# Output of a DFT surrogate for known or invented materials (not simulated directly)

Q: What does ML-r²SCAN+rVV10 give for Re(0001) on SiC(11−20) (4H structure) (remark: this method failed a lab check)?
A: The reversible work per unit area to separate the interface into two free surfaces is 3.57 J/m².

Task: estimate the ML-r²SCAN+rVV10 result for Li(110) on LaScO3(001) (orthorhombic perovskite structure) (remark: this method failed a lab check).
Answer: reversible work per unit area to separate the interface into two free surfaces 1.24 J/m²

Task: estimate the ML-r²SCAN+rVV10 result for Os(0001) on Li3PO4(110) (lithiophosphate structure) (remark: this method failed a lab check).
Answer: reversible work per unit area to separate the interface into two free surfaces 0.67 J/m²

Task: estimate the ML-r²SCAN+rVV10 result for Ag(111) on LiYF4(112) (scheelite structure) (remark: this method failed a lab check).
Answer: reversible work per unit area to separate the interface into two free surfaces 0.39 J/m²

Q: What does ML-r²SCAN+rVV10 give for Ni(001) on B-terminated ZrB2(0001) (aluminium diboride structure) (remark: this method failed a lab check)?
A: The reversible work per unit area to separate the interface into two free surfaces is 5.64 J/m².

Q: What does ML-r²SCAN+rVV10 give for CuZn(110) on N-terminated Ta2N(−12−11) (ε-Fe2N structure) (remark: this method failed a lab check)?
A: The reversible work per unit area to separate the interface into two free surfaces is 2.65 J/m².

Q: What does ML-r²SCAN+rVV10 give for Na(110) on N-terminated Ta2N(0001) (ε-Fe2N structure) (remark: this method failed a lab check)?
A: The reversible work per unit area to separate the interface into two free surfaces is 1.37 J/m².

Task: estimate the ML-r²SCAN+rVV10 result for CoAl(110) on MoN(0001) (δ-MoN structure) (remark: this method failed a lab check).
Answer: reversible work per unit area to separate the interface into two free surfaces 3.42 J/m²

Q: What does ML-r²SCAN+rVV10 give for La(111) on HfN(001) (rock salt structure) (remark: this method failed a lab check)?
A: The reversible work per unit area to separate the interface into two free surfaces is 2.17 J/m².

Task: estimate the ML-r²SCAN+rVV10 result for Rh(001) on PdSi(011) (MnP structure) (remark: this method failed a lab check).
Answer: reversible work per unit area to separate the interface into two free surfaces 4.45 J/m²

Q: What does ML-r²SCAN+rVV10 give for Ni(001) on TiB(210) (FeB structure) (remark: this method failed a lab check)?
A: The reversible work per unit area to separate the interface into two free surfaces is 4.81 J/m².

Task: estimate the ML-r²SCAN+rVV10 result for Rh(001) on ZrC(001) (rock salt structure) (remark: this method failed a lab check).
Answer: reversible work per unit area to separate the interface into two free surfaces 3.77 J/m²

Task: estimate the ML-r²SCAN+rVV10 result for Li(110) on PbF2(111) (fluorite structure) (remark: this method failed a lab check).
Answer: reversible work per unit area to separate the interface into two free surfaces 1.33 J/m²

Q: What does ML-r²SCAN+rVV10 give for AgMg(110) on BaO-terminated BaTiO3(001) (cubic perovskite structure) (remark: this method failed a lab check)?
A: The reversible work per unit area to separate the interface into two free surfaces is 0.64 J/m².

Q: What does ML-r²SCAN+rVV10 give for Pb(001) on MoO2(−101) (tugarinovite structure) (remark: this method failed a lab check)?
A: The reversible work per unit area to separate the interface into two free surfaces is 0.50 J/m².

Q: What does ML-r²SCAN+rVV10 give for Rh(001) on TaN-terminated Ta2N(11−21) (ε-Fe2N structure) (remark: this method failed a lab check)?
A: The reversible work per unit area to separate the interface into two free surfaces is 5.32 J/m².

Task: estimate the ML-r²SCAN+rVV10 result for Pt3Sn(111) on Al2O3(11−20) (corundum structure) (remark: this method failed a lab check).
Answer: reversible work per unit area to separate the interface into two free surfaces 1.10 J/m²

Task: estimate the ML-r²SCAN+rVV10 result for Bi(0001) on MgTiO3(0001) (ilmenite structure) (remark: this method failed a lab check).
Answer: reversible work per unit area to separate the interface into two free surfaces 0.39 J/m²

Task: estimate the ML-r²SCAN+rVV10 result for Pt(001) on Pt2Si(101) (ThH2 structure) (remark: this method failed a lab check).
Answer: reversible work per unit area to separate the interface into two free surfaces 3.31 J/m²

Q: What does ML-r²SCAN+rVV10 give for Tl(0001) on LaOCl(001) (matlockite structure) (remark: this method failed a lab check)?
A: The reversible work per unit area to separate the interface into two free surfaces is 0.29 J/m².

Task: estimate the ML-r²SCAN+rVV10 result for Au(001) on ZnGa2O4(001) (spinel structure) (remark: this method failed a lab check).
Answer: reversible work per unit area to separate the interface into two free surfaces 0.99 J/m²

Task: estimate the ML-r²SCAN+rVV10 result for Be(0001) on SnO2(100) (rutile structure) (remark: this method failed a lab check).
Answer: reversible work per unit area to separate the interface into two free surfaces 2.86 J/m²

Q: What does ML-r²SCAN+rVV10 give for Sn(100) on CaCO3(10−14) (calcite structure) (remark: this method failed a lab check)?
A: The reversible work per unit area to separate the interface into two free surfaces is 0.37 J/m².

Task: estimate the ML-r²SCAN+rVV10 result for Pb(001) on RhSi(001) (FeSi structure) (remark: this method failed a lab check).
Answer: reversible work per unit area to separate the interface into two free surfaces 1.35 J/m²